Surrogate-model predictions

ML-HSE06 gives W(i) migration in polar orthorhombic hafnium dioxide (neutral) a migration barrier of 2.38 eV.